Estimates, from a fitted model

# ML-estimated volume per atom [Å³]; ML-estimated melting temperature [K]; ML-estimated shear modulus μ [GPa]; ML-estimated bulk modulus B [GPa]
LaGa4Co3: 16.01 1383 59 117
Ti₂B₂MoH₈O₃: 8.78 859 31 53
BaRbZr2F11 [I41/a]: 15.45 892 16 30.6
BaCeAuSe₃ (barium cerium gold selenide): 27.6 1508 22 45.2
SrHoSn₂S₆ (strontium holmium tin sulfide): 22.8 1283 27 55
Sr3HfHgSbS8: 24.5 1311 24 48.0
RbGa2Br7 [Pna21]: 34.0 504 5.5 10.4
KHfAgTe3: 30.4 1187 14 28.1
CuSO₃: 12.48 694 23 43.5
KNdSnS₄ (potassium neodymium tin sulfide): 27.3 1219 14 26.6
Sm₅Pd₄O₆ (samarium palladium oxide) [Immm]: 16.00 1990 49 123
LiSbMoO5: 14.23 957 21 36.2
As₄Te₃: 26.1 708 22 42.2
Cs₂Hg₂PdI₈ (cesium mercury palladium iodide): 41.8 614 5.7 11.2
PH₆C₆O₂N₄: 10.65 457 6.8 11.4
ZnTlS2As: 23.4 920 19 36.2
Na₃BiO₃ (sodium bismuth oxide): 15.90 1008 22 37.3
RbLaH₂S₂O₉: 13.35 926 20 43.1
C12H11Br3MnN6: 13.15 581 6.9 13.4
Ba3Fe2P6H6O18: 12.97 990 24 47.9
La₂Nd₃Cr₂Cl₃O₉: 15.44 2089 54 107
CsSm₃Tl₂ZnTe₇: 34.8 1308 16 25.2
LiCsSeH₄O₅: 13.24 619 10 19.0
Nd3AlFeSe7: 24.2 1525 25 55